Calculated results with some random noise added

approximate HSE06 gives Lu occupying one Hf site adjacent to Li at an interstitial site in monoclinic HfO2 (remark: some electrons of Lu_Hf–Li_i(-1) may be the host's own) an energy lowering upon pairing, Lu_Hf(-1) + Li_i(0) → Lu_Hf–Li_i(-1) of 0.14 eV.
approximate HSE06 predicts that F on O's site next to Zn on In's site in bixbyite In2O3 has a binding energy (positive if they attract) (between neutral defects) of 2.19 eV.
approximate HSE06 gives the F-on-O substitution next to substitutional B on the Si site in hafnon, HfSiO4 a binding energy of the neutral pair of 7.03 eV.
approximate HSE06 predicts that the H_i defect adjacent to the Sn-on-Ga substitution in zinc-blende GaAs (space group F-43m) has a binding energy (attraction positive) for Sn_Ga(+1) + H_i(-1) → Sn_Ga–H_i(0) of 0.91 eV.
approximate HSE06 predicts that one S atom in place of a host N atom immediately neighbouring As at a site normally held by N in wurtzite GaN has a binding energy associated with As_N(0) + S_N(+1) → As_N–S_N(+1) of 0.12 eV.
approximate HSE06 predicts that the C_N-C_Si complex in β-Si3N4 (space group P63/m) has a binding energy at E_F = the valence band's top of 0.86 eV.
approximate HSE06 predicts that one N atom in place of a host C atom and the O_C substitutional defect side by side in 4H-SiC (space group P63mc) has a complex binding energy, N_C(+1) + O_C(0) + 2 e⁻ → N_C–O_C(-1) of 0.7 eV.
approximate HSE06 predicts that Mg at a site normally held by In directly beside the Mg_In substitutional defect in zinc-blende InP has a stabilization energy of the pair in Mg_In(-1) + Mg_In(-1) → Mg_In–Mg_In(-2) of -0.26 eV.